A fitted model's guesses.

crystalline CuZn electrode on a-Al2O3, with 4.5 interfacial O atoms per nm² by ML-r2SCAN (remark: a learned potential made the glass; this method failed a lab check) → effective work function 5.20 eV